Calculated results with some random noise added

wurtzite GaN (P63mc), Mn_Ga-Be_i pair by approximate HSE06 → thermodynamic charge transition level (+3/+2) from the valence band -0.16 eV